# Properties predicted by machine learning

Formula; Method; Remark; Conduction-edge offset (CaO minus Ge) [eV]
Ge/a-CaO interface; ML-r2SCAN with hybrid band edges; "a learned potential made the glass; this method failed a lab check"; 2.0